Output of a DFT surrogate for known or invented materials (not first-principles results):

| Compound | Space group | Case | Theory | Remark | ΔEf(q = +2) with the Fermi energy at the VBM [eV] |
|---|---|---|---|---|---|
| Sr15Si6Pb2O35 | C2/c | O_i center, defect formation energy minimized over growth conditions | ML-r²SCAN with HSE06 band edges | further charges may be stable | 0.8 |